Machine-learning estimates, not calculations

crystal & functional & work of separation [J/m²] \\
\hline
C2/m Nb6C5(021) on Im-3m V(100) & ML-r2SCAN+rVV10 & 4.31 \\